Estimated by a model fitted to DFT

ML-r²SCAN+rVV10 run on P-1 HfZrO4(001) [baddeleyite (001)] on Pnma YScO3(110) finished: interfacial work of separation = 2.5 J/m²
ML-r²SCAN+rVV10 run on Pnma BaCeO3(001) on F-43m ScNiSb(110) finished: interfacial work of separation = 1.9 J/m²
ML-r²SCAN+rVV10 run on Ni (111) coating on baryte-type BaSO₄ (100) (remark: this method failed a lab check: a work of adhesion's change between two substrates) finished: interfacial work of separation = 0.6 J/m²
ML-r²SCAN+rVV10 run on Cu₃Au (111) coating on anti-CdI2-type Nb₂C (0001) (remark: this method has passed no lab check, and failed one on pairs that react) finished: interfacial work of separation = 4.1 J/m²
ML-r²SCAN+rVV10 run on P4₂/nmc ZrO₂ (100)/P6₃22 BaAl₂O₄ (0001) finished: interfacial work of separation = 2.1 J/m²
ML-r²SCAN+rVV10 run on P6₃/mmc Sr (0001)/P6₃/mmc Co (0001) finished: interfacial work of separation = 2.2 J/m²
ML-r²SCAN+rVV10 run on I4/mcm TiSb₂ (101)/I4/mmm La₂O₂Te (103) (remark: this method failed a lab check: work of separation) finished: interfacial work of separation = 0.8 J/m²
ML-r²SCAN+rVV10 run on P6₃/mmc Mo₂GaC (0001)/Cmcm LaRh (010) finished: interfacial work of separation = 2.9 J/m²
ML-r²SCAN+rVV10 run on Pm-3m YZn (110)/Fm-3m RbI (100) (remark: this method failed a lab check: work of separation) finished: interfacial work of separation = 0.5 J/m²
ML-r²SCAN+rVV10 run on R-3m GaGeTe (0001)/Fm-3m MgS (100) finished: interfacial work of separation = 0.3 J/m²
ML-r²SCAN+rVV10 run on I4/m Ta₄N₅ (100)/P4/nmm ZrSiSe (001) finished: interfacial work of separation = 1.2 J/m²
ML-r²SCAN+rVV10 run on Fm-3m ThGe (100)/Fm-3m NdTe (100) finished: interfacial work of separation = 1.6 J/m²